Estimated by a model fitted to DFT

polar orthorhombic HfO2, mobile interstitial Ag carrying total charge +2 by ML-predicted HSE06 → kinetic barrier to long-range diffusion 1.83 eV